{"compound": "ordered NBr₀.₅Cl₀.₅", "space_group": "#15", "method": "ML-r2SCAN+rVV10", "cohesive energy with spin-orbit coupling [eV/atom]": 2.89}
{"compound": "BiRhO3", "space_group": "R-3", "method": "ML-r2SCAN", "cohesive energy with spin-orbit coupling [eV/atom]": 4.09}